Estimates, from a fitted model

ML-estimated Debye temperature Θ_D [kelvin]:
BaCuNiSb2 (barium copper nickel antimonide) | 235
Zr2SnPt2 intermetallic | 267
DyNiN2 (dysprosium nickel nitride) | 409
TlBH3K2OF4 | 216
B2Te3BrO9 | 285
GdOs4Ge12 (gadolinium osmium germanide) (Im-3, #204) | 330
SrAl0.84Ga0.16Ge | 272
WZnCo4 intermetallic | 390